{"formula": "Mg4Si2O9", "sg": "P-3c1", "xc": "ML-r²SCAN", "cohesive energy Ec [eV atom⁻¹]": 5.49}
{"formula": "RbLiAgSb", "sg": "P-3m1", "xc": "ML-r2SCAN+rVV10", "cohesive energy Ec [eV atom⁻¹]": 2.52}
{"formula": "Cu4Ga", "sg": "Fdd2", "xc": "ML-r²SCAN", "cohesive energy Ec [eV atom⁻¹]": 3.72}
{"formula": "Cu2RhSc", "sg": "P3m1", "xc": "ML-r²SCAN", "cohesive energy Ec [eV atom⁻¹]": 4.76}
{"formula": "LuIrSbS6", "sg": "P1", "xc": "ML-r²SCAN", "cohesive energy Ec [eV atom⁻¹]": 4.32}
{"formula": "thallium bismuth telluride", "sg": "R-3m", "xc": "ML-r2SCAN+rVV10", "cohesive energy Ec [eV atom⁻¹]": 2.83}
{"formula": "La14Mg17Al36Cu3", "sg": "Im-3m", "xc": "ML-r²SCAN", "cohesive energy Ec [eV atom⁻¹]": 3.54}
{"formula": "BaLa7As6SeS", "sg": "Pmmm", "xc": "ML-r2SCAN+rVV10", "cohesive energy Ec [eV atom⁻¹]": 5.49}